Machine-learning estimates, not calculations

formula, case, theory, result
α-Al2O3, nearest-neighbour pair of substitutional Cd on the Al site and Mg occupying one Al site, surrogate HSE06, "complex binding energy, Cd_Al(0) + Mg_Al(-1) → Cd_Al–Mg_Al(-1) 0.22 eV"
bulk hexagonal BN, C on the B sublattice immediately neighbouring Si at a site normally held by B, estimated HSE06, pair binding energy at total charge 0 0.94 eV